Surrogate-model predictions for real and hypothetical materials:

With ML-r2SCAN, we obtain for Ta$_4$BAs (P4/mcc, #124) a largest principal plasma frequency of 3.82 eV.
With ML-r2SCAN, we obtain for Zr$_6$TiSb$_2$ (P$\bar{6}$2m, #189) a largest principal plasma frequency of 1.42 eV.
Calculations on ordered Mg$_{2.5}$Zn$_{0.5}$In$_2$ (C2/c, #15) with ML-r2SCAN yield a largest principal plasma frequency of 8.64 eV.
With ML-r2SCAN, we obtain for AlPt$_2$Si$_2$ (P4/nmm, #129) a largest principal plasma frequency of 5.60 eV.
With ML-r²SCAN+rVV10, we obtain for Sr$_2$La$_4$HfTeN$_2$ (P4/mmm, #123) a largest principal plasma frequency of 3.16 eV.
With ML-r2SCAN, we obtain for HfIr$_4$Zn$_2$Ge (P4/mmm, #123) a largest principal plasma frequency of 4.41 eV.
Calculations on ZrCuSi$_2$ (P4/nmm, #129) with ML-r2SCAN yield a largest principal plasma frequency of 4.72 eV.
Calculations on HoPt$_2$In (P6$_3$/mmc, #194) with ML-r2SCAN yield a largest principal plasma frequency of 5.07 eV.
With ML-r2SCAN, we obtain for NbGeAs (Pnma, #62) a largest principal plasma frequency of 2.04 eV.
With ML-r2SCAN, we obtain for Fe8MnSi2 (Immm) a largest principal plasma frequency of 3.98 eV.
Calculations on MnZrTe$_4$ (P2/m, #10) with ML-r²SCAN+rVV10 yield a largest principal plasma frequency of 3.14 eV.
With ML-r2SCAN, we obtain for Ba$_8$Ag$_2$AsN (P2/m, #10) a largest principal plasma frequency of 1.49 eV.
Calculations on Sr$_{10}$Co$_2$Ni$_3$Ru$_2$Rh$_3$O$_{20}$ (P3m1, #156) with ML-r²SCAN+U yield a largest principal plasma frequency of 1.09 eV.
With ML-r2SCAN, we obtain for Ge4Ru3Pd (Pcca) a largest principal plasma frequency of 3.12 eV.
Calculations on Ca$_2$Pd$_3$AgSb$_4$ (P$\bar{4}$m2, #115) with ML-r²SCAN+rVV10 yield a largest principal plasma frequency of 4.23 eV.
With ML-r2SCAN, we obtain for Zr9As2Pd5Se6 (P2) a largest principal plasma frequency of 2.00 eV.
Calculations on Y$_5$Te$_5$Se$_2$ (C2/m, #12) with ML-r²SCAN+rVV10 yield a largest principal plasma frequency of 2.71 eV.
Calculations on Nb3Ni8Ag (P3m1) with ML-r2SCAN yield a largest principal plasma frequency of 2.29 eV.
With ML-r2SCAN, we obtain for Y$_2$RhPt$_3$Si$_4$ (P$\bar{4}$m2, #115) a largest principal plasma frequency of 4.77 eV.
With ML-r2SCAN, we obtain for Nd2ZrAl4CoPt6 (P4mm) a largest principal plasma frequency of 3.66 eV.
Calculations on ScZn$_{16}$ (Cmcm, #63) with ML-r2SCAN yield a largest principal plasma frequency of 4.68 eV.
Calculations on Co$_2$NiPt (Cmmm, #65) with ML-r2SCAN yield a largest principal plasma frequency of 6.82 eV.
Calculations on Ba$_5$Pt$_2$In (I4/mcm, #140) with ML-r2SCAN yield a largest principal plasma frequency of 1.82 eV.
With ML-r2SCAN, we obtain for SrPt$_2$InSn (P2$_1$/m, #11) a largest principal plasma frequency of 4.93 eV.
Calculations on YMg$_{14}$Au (Amm2, #38) with ML-r2SCAN yield a largest principal plasma frequency of 4.61 eV.
Calculations on La$_2$LuZr$_5$S$_{11}$ (Cm, #8) with ML-r2SCAN yield a largest principal plasma frequency of 2.87 eV.
Calculations on Ag$_9$Al$_2$Sb (P4/mmm, #123) with ML-r2SCAN yield a largest principal plasma frequency of 6.82 eV.
With ML-r2SCAN, we obtain for Sc$_8$InGe$_2$ (C2/m, #12) a largest principal plasma frequency of 1.64 eV.
Calculations on Ta6Mo5Au (Immm) with ML-r2SCAN yield a largest principal plasma frequency of 4.49 eV.
With ML-r2SCAN, we obtain for Ba$_3$Pt$_7$Br$_2$ (R$\bar{3}$m, #166) a largest principal plasma frequency of 2.67 eV.
Calculations on LaNb$_3$O$_8$ (Amm2, #38) with ML-r2SCAN yield a largest principal plasma frequency of 3.75 eV.
With ML-r2SCAN, we obtain for La$_2$ScMg (P4/mmm, #123) a largest principal plasma frequency of 3.49 eV.